Estimated by a model fitted to DFT

According to surrogate r2SCAN+rVV10, Fm-3m ThN(100) on P6/mmm YB2(10-11) has a W_sep of 1.7 J m-2.
According to surrogate r2SCAN+rVV10, P21/c MoO2(100) on P63/mmc Hf3Al3C5(0001) has a W_sep of 2.93 J m-2.
At the surrogate r2SCAN+rVV10 level, the InGaZnO4(11-20)/tetragonal PbTiO3(100) interface shows a W_sep of 1.94 J m-2.
At the surrogate r2SCAN+rVV10 level, the NdTe(100)/HfIr3(100) interface shows a W_sep of 3.06 J m-2.
At the surrogate r2SCAN+rVV10 level, Au(111) in contact with Ti5Si3(10−10) (remark: this method has passed no lab check, and failed one on pairs that react) shows a W_sep of 2.97 J m-2.
According to surrogate r2SCAN+rVV10, the Mo3Ga(110)/Os(10-11) interface has a W_sep of 5.67 J m-2.
According to surrogate r2SCAN+rVV10, P-6m2 MoP(10-10) on Fm-3m DyH2(111) has a W_sep of 2.41 J m-2.
According to surrogate r2SCAN+rVV10, R-3m Sr3P2O8(01-12) on Ia-3 Ho2O3(110) has a W_sep of 1.6 J m-2.
At the surrogate r2SCAN+rVV10 level, the TaNi3(010)/GdVO4(110) interface (remark: this method failed a lab check: work of separation) shows a W_sep of 1.82 J m-2.
At the surrogate r2SCAN+rVV10 level, the BaPd(010)/VNi3(101) interface shows a W_sep of 2.31 J m-2.
According to surrogate r2SCAN+rVV10, the WN(10-10)/SiC(110) (F-43m) interface (remark: this method failed a lab check: work of separation) has a W_sep of 1.9 J m-2.
According to surrogate r2SCAN+rVV10, the PtS(101)/OsSi(100) interface has a W_sep of 2.3 J m-2.
According to surrogate r2SCAN+rVV10, the Mo2C(010)/Cu3Au(111) interface has a W_sep of 3.56 J m-2.
According to surrogate r2SCAN+rVV10, the ZrS2(0001)/Ag2ZnSnS4(110) interface has a W_sep of 0.28 J m-2.
According to surrogate r2SCAN+rVV10, the Cu(100)/Ta6S(100) interface has a W_sep of 3.25 J m-2.
According to surrogate r2SCAN+rVV10, the ZrGe(110)/LaRh2(100) interface has a W_sep of 2.93 J m-2.
At the surrogate r2SCAN+rVV10 level, I4/m Nb5Se4(110) on P212121 Ag2GeO3(001) (remark: this method failed a lab check: work of separation) shows a W_sep of 1.45 J m-2.
At the surrogate r2SCAN+rVV10 level, the Ti(0001)/MgRh2O4(111) interface (remark: this method failed a lab check: work of separation) shows a W_sep of 4.84 J m-2.
According to surrogate r2SCAN+rVV10, the TaGe2(0001)/Tm2O2S(0001) interface (remark: this method failed a lab check: work of separation) has a W_sep of 1.61 J m-2.
According to surrogate r2SCAN+rVV10, the ScSe(100)/La2TiO5(100) interface (remark: this method failed a lab check: work of separation) has a W_sep of 1.59 J m-2.
According to surrogate r2SCAN+rVV10, the Cr2AlC(10-10)/Ge2Sb2Te5(0001) interface (remark: this method failed a lab check: work of separation) has a W_sep of 0.76 J m-2.
According to surrogate r2SCAN+rVV10, the TiSi(210)/Re(0001) interface has a W_sep of 4.4 J m-2.
According to surrogate r2SCAN+rVV10, the tetragonal YSi2(001)/La2TiO5(100) interface (remark: this method failed a lab check: work of separation) has a W_sep of 1.51 J m-2.
According to surrogate r2SCAN+rVV10, the Pt2Si(101)/Nb2Se(001) interface has a W_sep of 1.67 J m-2.